According to ML-r²SCAN+rVV10 with HSE06 band edges, the TiS2/single-layer PtTe2 contact (remark: this method failed a lab check) has an electron barrier of 1.03 eV.

At the ML-DFT (r2SCAN) level, Y5Zr2In14Ga6Pd16 (Pmm2, #25) shows an energy of formation of -0.72 eV/atom.